Estimates for ideal, clean interfaces

With ML-predicted r2SCAN+rVV10, we obtain for AlN(112̄0) (wurtzite structure) with a Cu(001) overlayer (remark: this method failed its lab check) a reversible work per unit area to separate the interface into two free surfaces of 1.86 J/m².
Calculations on P42/mnm CoGa3(001) on P63/mmc Be(0001) with ML-predicted r2SCAN+rVV10 yield a work per unit area to separate the interface into two free surfaces of 2.78 J/m².
With ML-predicted r2SCAN+rVV10, we obtain for a film of BiOF(001) [P4/nmm] on BN(110) [F4̄3m] a work per unit area to separate the interface into two free surfaces of 1.16 J/m².
Calculations on a film of Nb₃Pt(111) [Pm3̄n] on TiAl₃(001) [I4/mmm] with ML-predicted r2SCAN+rVV10 yield a work per unit area to separate the interface into two free surfaces of 3.74 J/m².